Approximate values: calculated results with some random noise added.

Modelling Mg in Ru at 550 K with approximate DFT (r2SCAN), one finds that the segregation energy at the deepest site is about -0.63 eV.
Note that the approximate DFT (r2SCAN) upper bound on the migration barrier (in all three dimensions) for H interstitial migration in ZrSiO4 (No. 141, zircon-type, charge state +1) is about 0.8 eV.
In approximate LDA (Quantum ESPRESSO, on a learned potential's structure), the segregation energy per defect associated with a Σ13(320) grain boundary in Ir with substitutional Cl at the loose site is about -3.2 eV.
Within the approximate DFT (r2SCAN) approximation, the energy relative to the main interface site (in place of Ga, in the second atomic layer of In0.5Ga0.5P) for Sc substituting for Al, Ga or In at the In0.5Al0.5P/In0.5Ga0.5P(001) interface (1.55×10¹⁴ per cm²) takes the value about 0.05 eV.
Approximate DFT (r2SCAN) predicts the migration barrier (within the (0 0 1) plane) for Ta interstitial migration in BeO (No. 186, wurtzite, charge state +2, unpaired electrons: 1) to be about 1.46 eV.
What does approximate hybrid DFT (HSE06) give for the transition level above valence band (-1/-2) of the Ti–vacancy complex (Ti_Si–Va_N) in beta-Si3N4? about 4.23 eV.
The approximate DFT (r2SCAN) functional places the partition energy (inside Al0.25Ga0.75As less inside GaAs) for Sb incorporated on the As sublattice at the Al0.25Ga0.75As-on-GaAs(001) interface (1.56×10¹⁴ per cm²) at about -0.1 eV.
Checked the approximate DFT (r2SCAN) lowest energy found relative to the nearest pair (charge -1, 4.07 Å apart) for the N–Ti complex (N_O–Ti_Hf) in HfO2 (No. 29) and got about 0.36 eV.
The approximate DFT (r2SCAN) result for the partition energy (inside In0.5Al0.5As less inside In0.5Ga0.5As) of Fe substituting for Al, Ga or In at the In0.5Al0.5As/In0.5Ga0.5As(001) interface (1.44×10¹⁴ per cm²) is 0.11 eV.
Density functional theory with approximate hybrid DFT (HSE06) puts the top of the highest hop in which the guest moves for diffusion of the W_Ge-Va_Ge complex in GeO2 (No. 136, rutile, charge state -2) at about 3.36 eV.
The entry for the C–C complex (C_Al–C_O) in sapphire (Al2O3) (remark: a level of C_Al–C_O may be missing) records the approximate DFT (r2SCAN) transition level above valence band (-1/-3) as 4.65 eV.
Entry for MoTeS on SbI3: approximate r2SCAN+rVV10 with HSE06 band edges electron barrier from the lower sheet into the upper = about -0.4 eV.
Based on approximate PBE0, the transition level above valence band (+2/+1) for the C–vacancy complex (C_Si–Va_Si) in beta-Si3N4 (remark: C_Si–v_Si(+2) can rearrange into a lower defect; the host may rearrange around C_Si–v_Si(+2); C_Si–v_Si(+1) can rearrange into a lower defect; the host may rearrange around C_Si–v_Si(+1); C_Si–v_Si can rearrange into a lower defect) is estimated at about 0.9 eV.
Approximate r2SCAN+rVV10 with HSE06 band edges predicts the hole barrier from the lower sheet into the upper for a bilayer with In2Se3-tet on top of PbBi2Te4 (remark: this method failed a lab check: barrier for holes) to be about 0.3 eV.
For the hole barrier of the Cr/BeTe(001) interface (remark: this method failed a lab check: a barrier's change between two contacts on one III–V crystal; this method failed a lab check: a barrier's change between two nitrides or other such compounds on Si or Ge), approximate r2SCAN with HSE06 band edges yields about 0.30 eV.
Density functional theory with approximate DFT (r2SCAN) puts the segregation energy (from the interior of Si) for the Si0.5Ge0.5/Si(001) heterostructure with an interfacial Ge or Si atom replaced by Ga (0.84×10¹⁴ per cm²) (remark: the alloy is an ordered stand-in) at about -0.23 eV.
